To the reader: each result here is what a machine-learned model estimates the named functional would give, not a calculation or measurement. Some random noise has been added.

The predicted relaxed separation energy per unit area for the Co(0001)/rock salt-type LiF(001) interface with S impurities at 4.8e14 cm⁻² (remark: not checked against measurements), using ML-predicted r2SCAN, is 0.2 J/m².
The short answer is that the ML-predicted HSE06 binding energy (neutral pair relative to its separate neutral parts, positive if bound) for a vacant lattice site as a nearest neighbour of Mg on a host lattice site in silicon is about 2.74 eV.
Property: relaxed work of separation; system: Al(111) bonded to TaB(111) (CrB structure) with 4.3 atoms/nm² of P in between (remark: this method has passed no lab check, and failed one on pairs that react); ML-predicted r2SCAN+rVV10 value: 1.72 J/m2.
Checked the ML-predicted r2SCAN film-substrate work of separation (including relaxation, with the impurity remaining on the surface where it is more stable) for Pd(111) bonded to Zr-ended aluminium diboride-type ZrB2(0001) with 1.2e15 atoms/cm² of Mg in between (remark: not checked against measurements) and got about 2.7 J/m2.
The segregation energy per dopant atom obtained with ML-predicted r2SCAN for an interstitial Cu atom sitting between the Sc (hcp) film and the SiGe(001) surface (remark: an idealized interface) is -0.70 eV.
We consider an extra Zr atom between lattice sites at the interface that Si(001) forms with amorphous In0.9P0.1O1.6 (remark: an idealized interface; a learned potential made the glass), for which the ML-predicted r2SCAN segregation energy per atom (most stable interface position minus a position inside the semiconductor) is about -3.9 eV.
For the Sb(0001)-on-Nb-ended aluminium diboride-type NbB2(0001) interface carrying 1.1e15 atoms/cm² of Cl (remark: this method has passed no lab check, and failed one on pairs that react), the relaxed work of separation expected from ML-predicted r2SCAN+rVV10 is about 0.3 J/m2.
For wurtzite-type ZnO(10-10) coated with Pt(001), with 2.4 atoms of F per square nanometre at the boundary (remark: this method failed a lab check: a work of adhesion's change between two substrates), the impurity-modified work of separation at the ML-predicted r2SCAN+rVV10 level of theory is about 1.46 J/m2.
What does ML-predicted HSE06 give for the defect binding energy (pair and separate parts all uncharged, positive means bound) of the Sc_i defect and the Zn-on-Si substitution in adjacent positions in the SiGe lattice? about 2.4 eV.
Checked the ML-predicted r2SCAN+rVV10 work of separation for a layer of Sn(100) on a substrate of TaN(110) (rock salt structure) with 9.8 atoms of N per square nanometre sandwiched between them (remark: this method has passed no lab check, and failed one on pairs that react) and got about 0.53 J/m2.
In this work, the binding energy (drop in energy from two distant neutral defects to one neutral pair) for a complex of the P_N substitutional defect and one Na atom in an interstitial position at nearest-neighbour separation in AlN at the ML-predicted HSE06 level is 1.31 eV.
Note on β-Ga2O3 containing an interstitial Co atom and the Ni_Ga substitutional defect as nearest neighbours: neutral complex binding energy with ML-predicted HSE06 is 1.7 eV.
Result for the first-neighbour pair formed by an extra Mo atom between lattice sites and a single Al interstitial in SiC (F-43m), ML-predicted HSE06 level, defect-pair binding energy (all species neutral, positive for attraction): 1.9 eV.
In the case of Pt(001) bonded to MgO(110) (rock salt structure) with 8.7 F atoms per square nanometre in between (remark: this method failed a lab check: a work of adhesion's change between two substrates), the impurity-modified work of separation from ML-predicted r2SCAN+rVV10 is about 1.9 J/m².
If ML-predicted HSE06 is used for the 1NN complex of a single Li interstitial with the Hf interstitial in SiGe, ordered as zinc blende (the real alloy is random), the resulting pair dissociation energy (energy needed to split the neutral pair into isolated neutral defects) is 1.27 eV.
